Machine-learning estimates for known or invented materials (not calculations).

We ran ML-r2SCAN shifted to the HSE06 gap on tin zirconium oxide (Sn₃ZrO₈) (P-1) and found that its optical anisotropy Δn in the long-wavelength limit is 0.071. When K₂Np₂PO₄F₇ (P2₁/c) is calculated with ML-r2SCAN shifted to the HSE06 gap, the optical anisotropy Δn in the long-wavelength limit is 0.067. When strontium indium selenide (Sr₅In₂Se₆) (R-3m) is calculated with ML-r2SCAN shifted to the HSE06 gap, the optical anisotropy Δn in the long-wavelength limit is 0.059. When Au₂GeMoO₆ (P-1) is calculated with ML-r2SCAN shifted to the HSE06 gap, the optical anisotropy Δn in the long-wavelength limit is 0.36. We ran ML-r2SCAN shifted to the HSE06 gap on Rb₂PbB₂O₆ (R-3) and found that its optical anisotropy Δn in the long-wavelength limit is 0.104. When nickel scandium oxide (Ni₂Sc₂O₅) (P-3m1) is calculated with ML-r2SCAN+U shifted to the HSE06 gap, the optical anisotropy Δn in the long-wavelength limit is 0.034. We ran ML-r2SCAN shifted to the HSE06 gap on Li₂KAsS₄ (I-42m) and found that its optical anisotropy Δn in the long-wavelength limit is 0.029. We ran ML-r2SCAN+U shifted to the HSE06 gap on Cs2Mn(SO4)F3 (P21/c) and found that its optical anisotropy Δn in the long-wavelength limit is 0.050. We ran ML-r2SCAN shifted to the HSE06 gap on strontium magnesium oxide (SrMgO₂) (Pnma) and found that its optical anisotropy Δn in the long-wavelength limit is 0.0193. When Ba₃SiF₂ (Cmcm) is calculated with ML-r2SCAN shifted to the HSE06 gap, the optical anisotropy Δn in the long-wavelength limit is 0.47. We ran ML-r2SCAN+rVV10 shifted to the HSE06 gap on Mg5Te4Po (R3m) and found that its optical anisotropy Δn in the long-wavelength limit is 0.0069. We ran ML-r2SCAN shifted to the HSE06 gap on AcScFeO5 (P21212) and found that its optical anisotropy Δn in the long-wavelength limit is 0.175. When Mn2PtO6 (C2/m) is calculated with ML-r2SCAN+U+rVV10 shifted to the HSE06 gap, the optical anisotropy Δn in the long-wavelength limit is 0.60. When bismuth niobium oxide (BiNbO₄) (C2) is calculated with ML-r2SCAN shifted to the HSE06 gap, the optical anisotropy Δn in the long-wavelength limit is 0.135. We ran ML-r2SCAN+U+rVV10 shifted to the HSE06 gap on C₁₂H₂₄Ca₂CoBr₆O₂₄ (P-1) and found that its optical anisotropy Δn in the long-wavelength limit is 0.213. We ran ML-r2SCAN+rVV10 shifted to the HSE06 gap on potassium telluride (K₂Te₃) (Cmc2₁) and found that its optical anisotropy Δn in the long-wavelength limit is 1.45.